Surrogate-model predictions

We ran ML-predicted r2SCAN+rVV10 on P63/mmc AuSn(10-11) on P63/mmc Re(10-10) and found that its work of separation (WoS) is 2.8 J m⁻².
We ran ML-predicted r2SCAN+rVV10 on Pnma BiF3(010) on P42/mnm ZnF2(110) and found that its work of separation (WoS) is 0.7 J m⁻².
When K(110) on SrMoO4(001) (scheelite structure) is calculated with ML-predicted r2SCAN+rVV10 (remark: this method failed a lab check: a work of adhesion's change between two substrates), the interfacial cleavage energy is 0.5 J m⁻².
We ran ML-predicted r2SCAN+rVV10 on ZrC(100) on PdAs2(110) and found that its work of separation (WoS) is 1.7 J m⁻².
We ran ML-predicted r2SCAN+rVV10 on Nb5N6(10-10) on NiSb(10-10) and found that its work of separation (WoS) is 1.8 J m⁻².
When Cmcm Zr3AlN(001) on Fddd Ag2SO4(111) is calculated with ML-predicted r2SCAN+rVV10 (remark: this method failed a lab check: work of separation), the work of separation (WoS) is 2.4 J m⁻².
When AlF3(10-14) on Cu3TaTe4(110) is calculated with ML-predicted r2SCAN+rVV10, the work of separation (WoS) is 0.6 J m⁻².
When YRh2(110) on YMg(100) is calculated with ML-predicted r2SCAN+rVV10, the work of separation (WoS) is 3.8 J m⁻².